Machine-learning estimates, not calculations

According to ML-r2SCAN+rVV10, Ca(001)/matlockite-type BiOCl(001) (remark: this method failed a lab check: a work of adhesion's change between two substrates) has a work of separation of 0.8 J/m². At the ML-r2SCAN+rVV10 level, ScAs(100)/TiSi(110) shows a work of separation of 1.4 J/m². According to ML-r2SCAN+rVV10, Fm-3m Rh(100) on Pm-3m KMgH3(110) (remark: this method failed a lab check: work of separation) has a work of separation of 2.3 J/m². According to ML-r2SCAN+rVV10, F-43m BAs(110) on I41/a CaWO4(112) has a work of separation of 0.6 J/m². At the ML-r2SCAN+rVV10 level, Th(111)/NbPd<sub>3</sub>(112) shows a work of separation of 3.4 J/m². At the ML-r2SCAN+rVV10 level, LuPO<sub>4</sub>(110)/Ba<sub>3</sub>V<sub>2</sub>O<sub>8</sub>(0001) shows a work of separation of 0.8 J/m². According to ML-r2SCAN+rVV10, Mo(110)/Ti<sub>2</sub>AlC(0001) has a work of separation of 5 J/m². At the ML-r2SCAN+rVV10 level, SrNbO<sub>3</sub>(010)/NdB<sub>3</sub>O<sub>6</sub>(10-1) (remark: this method failed a lab check: work of separation) shows a work of separation of 1.5 J/m². At the ML-r2SCAN+rVV10 level, Ca(110)/Ru(10-10) shows a work of separation of 2.8 J/m². According to ML-r2SCAN+rVV10, Fm-3m TaN(100) on P63/mmc Ti2GaC(0001) has a work of separation of 4.2 J/m². According to ML-r2SCAN+rVV10, ZrRh<sub>3</sub>(111)/NiB(010) has a work of separation of 3.8 J/m². According to ML-r2SCAN+rVV10, ZrSe<sub>2</sub>(0001)/LaVO<sub>4</sub>(010) has a work of separation of 0.3 J/m².